{"compound": "orthorhombic Tb₂RhSi₃", "space_group": "Pmm2, No. 25", "method": "ML-r2SCAN+rVV10", "formation energy [eV/atom]": -0.99}
{"compound": "CoSi/AlGaN₂(000-1) Schottky junction", "method": "ML-r2SCAN with HSE06 band edges", "remark": "this method failed a lab check", "electron barrier [eV]": 0.71}